Task: estimate the ML-r²SCAN result for VWFe2 in P4/mmm.
Answer: plasma frequency 4.82 eV

Task: estimate the ML-HSE result for interstitial Se in Mg3ZnSe4 in P-6m2 (remark: further charges may be stable).
Answer: transition level above valence band (+1/0) 0.45 eV

Task: estimate the ML-r²SCAN+rVV10 result for Al3Sc(111) on Mg-ended MgB2(0001) (aluminium diboride structure) (remark: this method failed a lab check).
Answer: work of separation 2.09 J/m²

Q: What does ML-r²SCAN+U give for Fe₆In₇GaO₂₁ (iron indium gallium oxide) in P6₃/m (remark: without LO-TO splitting)?
A: The highest zone-center phonon frequency is 711 cm⁻¹.